Surrogate-model predictions

ML-r2SCAN run on C12H13NO2 (P2_1, no. 4), at 300 kelvin finished: isotopically pure lattice thermal conductivity = 1.49 W/(m K)
ML-r2SCAN+U run on CoAgS2 (cobalt silver sulfide) (R-3m, no. 166), at 300 kelvin finished: isotopically pure lattice thermal conductivity = 22.6 W/(m K)
ML-r2SCAN+rVV10 run on germanium disulfide (I4_1/acd, no. 142), at 300 kelvin finished: isotopically pure lattice thermal conductivity = 1.87 W/(m K)
ML-r2SCAN run on Ca7Tc(BO3)6 (R-3, no. 148), at 300 kelvin finished: isotopically pure lattice thermal conductivity = 2.02 W/(m K)
ML-r2SCAN+rVV10 run on LaBiTe3 (lanthanum bismuth telluride) (Cmcm, no. 63) finished: mean lattice thermal conductivity with one isotope of each element at 300 K by the Boltzmann equation in r2SCAN = 0.97 W/(m K)
ML-r2SCAN+rVV10 run on Na7In3Se8 (P-1) finished: mean lattice thermal conductivity with one isotope of each element at 300 K by the Boltzmann equation in r2SCAN = 0.51 W/(m K)
ML-r2SCAN+U+rVV10 run on SrCdBr6 (strontium cadmium bromide) (P-31m, no. 162), at 300 kelvin finished: isotopically pure lattice thermal conductivity = 0.54 W/(m K)
ML-r2SCAN+rVV10 run on Cs2NdYTe4 (cesium neodymium yttrium telluride) (P2/m, no. 10), at 300 kelvin finished: isotopically pure lattice thermal conductivity = 1.70 W/(m K)
ML-r2SCAN+U run on RhFeSc2O6 (rhodium iron scandium oxide) (P2_1/c, no. 14), at 300 kelvin finished: isotopically pure lattice thermal conductivity = 5.0 W/(m K)
ML-r2SCAN+rVV10 run on ZnIn2Se4 (P-3m1) finished: mean lattice thermal conductivity with one isotope of each element at 300 K by the Boltzmann equation in r2SCAN = 3.16 W/(m K)
ML-r2SCAN run on Cs2NaGaP2 (cesium sodium gallium phosphide) (P1, no. 1) finished: mean lattice thermal conductivity with one isotope of each element at 300 K by the Boltzmann equation in r2SCAN = 0.83 W/(m K)
ML-r2SCAN run on SrAu2Se2 (strontium gold selenide) (I4_1/amd, no. 141), temperature: 300 finished: mean lattice thermal conductivity with one isotope of each element at 300 K by the Boltzmann equation in r2SCAN = 1.05 W/(m K)
ML-r2SCAN+U+rVV10 run on HfBiCl6 (hafnium bismuth chloride) (P-31m, no. 162), at 300 kelvin finished: isotopically pure lattice thermal conductivity = 0.92 W/(m K)
ML-r2SCAN run on MoB3As5 (P3m1, no. 156), temperature: 300 finished: mean lattice thermal conductivity with one isotope of each element at 300 K by the Boltzmann equation in r2SCAN = 100 W/(m K)
ML-r2SCAN+rVV10 run on NbS4 (niobium sulfide) (C2/c, no. 15), at 300 kelvin finished: isotopically pure lattice thermal conductivity = 6.1 W/(m K)
ML-r2SCAN run on C13H10Br2N2 (C2/c, no. 15), at 300 kelvin finished: isotopically pure lattice thermal conductivity = 1.28 W/(m K)